Estimates for ideal, clean interfaces

NdOCl (001) on Sb₂Se₃ (101) / ML-predicted r²SCAN+rVV10 / work of separation (WoS) 0.3 J m⁻²
SrAs (101̄0) on NaBr (100) / ML-predicted r²SCAN+rVV10 / work of separation (WoS) 0.5 J m⁻²
Sb (0001) on CaWO₄ (112) / ML-predicted r²SCAN+rVV10 (remark: this method failed a lab check: work of separation) / work of separation (WoS) 0.3 J m⁻²
Pm-3m CoAl(100) on Pm-3m TmTl(111) / ML-predicted r²SCAN+rVV10 / work of separation (WoS) 3.6 J m⁻²
Zn (0001) deposited on TiSi₂ (010) (C54 type) / ML-predicted r²SCAN+rVV10 (remark: this method has passed no lab check, and failed one on pairs that react) / interfacial cleavage energy 2 J m⁻²
YIr₂ (110) on Mo₂GaC (0001) / ML-predicted r²SCAN+rVV10 / work of separation (WoS) 5 J m⁻²
TaB₂ (101̄1) on CoGa₃ (111) / ML-predicted r²SCAN+rVV10 / work of separation (WoS) 2.2 J m⁻²
Ni (111) on BaSnO₃ (100) / ML-predicted r²SCAN+rVV10 (remark: this method failed a lab check: work of separation) / work of separation (WoS) 1.9 J m⁻²
ScAuSn (100) on TaBO₄ (110) / ML-predicted r²SCAN+rVV10 / work of separation (WoS) 1 J m⁻²
Ca (111) deposited on Si-terminated X1 oxyorthosilicate-structured La₂SiO₅ (010) / ML-predicted r²SCAN+rVV10 (remark: this method failed a lab check: a work of adhesion's change between two substrates) / interfacial cleavage energy 1 J m⁻²
Cu₂GeTe₃ (010) on Ta₂N (112̄1̄) / ML-predicted r²SCAN+rVV10 / work of separation (WoS) 2 J m⁻²
Ta₂Se₃ (101̄) on CaO₂ (001) / ML-predicted r²SCAN+rVV10 (remark: this method failed a lab check: work of separation) / work of separation (WoS) 0.4 J m⁻²